None of the values below was calculated or measured; each is a machine-learned estimate of what the named method would yield. Some random noise has been added.

In this work, the best-site segregation energy (interface minus semiconductor interior) for the Sb/Si (001) heterointerface hosting the Zn_i defect (remark: an idealized interface) at the ML-r2SCAN level is about -2.10 eV.
For an extra Ta atom between lattice sites in the interfacial region of Ta0.6Si0.4O2.3/Si (001) (remark: an idealized interface; a learned potential made the glass), the dopant segregation energy (best interface site relative to the semiconductor interior, negative if the interface is preferred) at the ML-r2SCAN level of theory is -0.26 eV.
What does ML-r2SCAN give for the best-site segregation energy (interface minus semiconductor interior) of an interstitial Sc atom at an interface site in the LaC2 (relaxed from COD 4124622)/Si (001) stack (remark: an idealized interface)? -0.83 eV.
For a substitutional Ga atom at an interface site in the Mo3Si/Si (110) stack (remark: an idealized interface), we find the ML-r2SCAN segregation energy to be -0.8 eV.
ML-r2SCAN puts the interfacial segregation energy (energy at the preferred interface site, taking the semiconductor interior as zero) for an extra Mn atom between lattice sites at the Si (111) face beneath a layer of Hf5Ge3 (remark: an idealized interface) at -3.2 eV.
The short answer is that the ML-r2SCAN best-site segregation energy for the Ti (hcp)/Si (110) interface with one Sc atom in an interstitial position (remark: an idealized interface) is -3.20 eV.
For substitutional C on the Si site at the interface of Si (110) with an overlayer of CaSi (CrB type) (remark: an idealized interface), the interface segregation energy expected from ML-r2SCAN is -0.8 eV.
Going by ML-r2SCAN, the best-site segregation energy (interface minus semiconductor interior) for S occupying one Si site at the junction of Pd and SiGe (001) (remark: an idealized interface) should be about -2.4 eV.
ML-r2SCAN | the S-on-Si substitution sitting between the Ni film and the SiGe (110) surface (remark: an idealized interface) | dopant segregation energy (best interface site relative to the semiconductor interior, negative if the interface is preferred) | -2.3 eV
